Estimated by a model fitted to DFT

{"compound": "m-HfO2", "system": "Cd incorporated on the Hf sublattice neighboring a Li interstitial", "method": "estimated HSE", "binding energy (positive if they attract) (between neutral defects) [eV]": 5.06}